Estimates, from a fitted model

# ML-estimated energy gap [eV]; ML-estimated bulk modulus [gigapascals]; ML-estimated formation enthalpy [eV/atom]
MgSiAs1.7P0.3, 1.84 69 -0.42
Cs2HfBr6, 4.20 12.6 -1.98
Be0.34Cu0.66O, 1.44 103 -1.51
DyP2BiO8, 4.40 94 -2.65
Eu2MoO6, 3.16 126 -2.96
GaEuAs2O8, 3.28 85 -2.14
La0.56Ba0.44ZnO3, 3.24 119 -2.39
TiSO4, 3.01 34.5 -2.23
HLaO2, 5.35 78 -2.81
Ga0.71In0.29Se, 1.71 32.0 -0.71
ZnNbTeS2, 1.01 45.4 -0.90
DyP2PtRhO9, 2.08 98 -2.25
tetragonal CsSe (I4/mcm), 2.06 13.7 -1.15
ZnCeLiAsP, 0.69 66 -1.04
B0.98Y0.02O0.7H1.6, 6.78 11.2 -0.93
Na2Si2Hg3S3.2Te4.8, 1.78 25.7 -0.48
Ga6Se10Mg, 2.50 44.2 -0.88
Ba4V2Ir6O21, 0.37 120 -1.85
cubic MgO0.96S0.04 (Fm-3m), 7.27 157 -3.08
AgScZrS4, 1.63 76 -1.58
Rb3Cs8Se6, 3.06 13.8 -1.31
SnCd0.1Hg2.9Se2Cl6, 2.90 19.3 -0.80
In0.53Ga0.37Al0.1As0.97N0.03, 0.87 68 -0.33
EuLu2S4, 1.89 73 -2.35